Estimates from a network trained on simulations for materials that may not exist (not first-principles results).

* TiMnTeAs (I4/mmm): ML-r2SCAN+rVV10 (remark: without LO-TO splitting) highest phonon wavenumber at q = 0 (without LO–TO splitting) 257 cm^-1
* CaLa$_{2}$O$_{4}$ (P4$_{1}$22): ML-r2SCAN (remark: without LO-TO splitting) highest phonon wavenumber at q = 0 (without LO–TO splitting) 535 cm^-1